# Properties predicted by machine learning for real and hypothetical materials

Within ML-r²SCAN, CaCuHf₂O₆ (space group C2/c) is found to have an enthalpy of formation of -3.0 eV/atom.

Within ML-r²SCAN+rVV10 with HSE06 band edges, an Im-3m V(100)/P4/nmm LaCuOSe(102) Schottky contact (remark: this method failed a lab check) is found to have a Schottky barrier Φ_n of 1.0 eV.

Within ML-r²SCAN+rVV10 with HSE06 band edges, a Pnma GaO₂H(100)/Pbam PbZrO₃(001) junction is found to have a valence-band edge of GaO₂H above that of PbZrO₃ of -1.7 eV.

Ca₂IrPtGe₄ (space group Amm2) was studied in ML-r²SCAN, where its predicted energy band gap equals 0.0 eV.

BaLaW4F16 (space group C2) was studied in ML-HSE06, where its predicted energy band gap equals 2.6 eV.

Within ML-r²SCAN, Y3AsS6 (space group Cmc21) is found to have a static relative permittivity of 15.

Within ML-PBEsol+SOC, ThRhSn (space group P-62m) is found to have a resistivity ρ at 300 K of 49 μΩ·cm.

Within ML-r²SCAN with HSE06 band edges, the ScIr/ZnO(0001) metal-semiconductor junction (remark: this method failed a lab check) is found to have a Schottky barrier Φ_n of -0.7 eV.